Estimated by a model fitted to DFT

Zr(0001) bonded to Si3N4(10−10) (α-silicon nitride structure) by estimated r2SCAN+rVV10 (remark: this method failed its lab check) => work of separation (WoS) 3.57 J/m^2
GaGeTe(0001) grown on SiGe(110) by estimated r2SCAN+rVV10 => work of interfacial separation 0.3 J/m^2
AgCu2PS4(110) grown on SrCO3(001) by estimated r2SCAN+rVV10 => work of interfacial separation 0.43 J/m^2
Pm-3m HoRh(110) on Fd-3m ZrW2(110) by estimated r2SCAN+rVV10 => work of interfacial separation 3.66 J/m^2